Machine-learning estimates, not calculations

surrogate r2SCAN+rVV10 run on hexagonal CaIn₂P₂(10-10) on cubic NaBr(100) finished: work of separation = 0.35 J/m²
surrogate r2SCAN+rVV10 run on cubic CsAu(100) on tetragonal Si₃Ge(210) [diamond structure (310)] finished: work of separation = 1.38 J/m²
surrogate r2SCAN+rVV10 run on SiO₂(101) [P4₁2₁2] on orthorhombic MgB₄(100) finished: work of separation = 1.91 J/m²
surrogate r2SCAN+rVV10 run on cubic TiN(100) on cubic BaO(100) (remark: this method failed a lab check: work of separation) finished: work of separation = 0.8 J/m²
surrogate r2SCAN+rVV10 run on hexagonal Zr₅Al₃C(10-11) on fcc Al(100) finished: work of separation = 2.92 J/m²
surrogate r2SCAN+rVV10 run on P63/mmc Lu(0001) on P-3m1 Ti2O(01-11) finished: work of separation = 2.54 J/m²
surrogate r2SCAN+rVV10 run on bcc Nb(110) on cubic ScPd₃(100) finished: work of separation = 4.53 J/m²
surrogate r2SCAN+rVV10 run on hexagonal Cd(10-10) on orthorhombic BaI₂(001) (remark: this method failed a lab check: work of separation) finished: work of separation = 0.36 J/m²
surrogate r2SCAN+rVV10 run on In(101)/B-ended aluminium diboride-structured YB₂(0001) stack (remark: this method has passed no lab check, and failed one on pairs that react) finished: work of separation = 2.43 J/m²
surrogate r2SCAN+rVV10 run on cubic LuRh₂(110) on tetragonal HfO₂(100) (remark: this method failed a lab check: work of separation) finished: work of separation = 1.91 J/m²
surrogate r2SCAN+rVV10 run on hexagonal MoN(10-10) on tetragonal AgAlS₂(101) (remark: this method failed a lab check: work of separation) finished: work of separation = 1.48 J/m²
surrogate r2SCAN+rVV10 run on P-3m1 TiSe2(0001) on Fd-3m LaMg2(111) finished: work of separation = 2.03 J/m²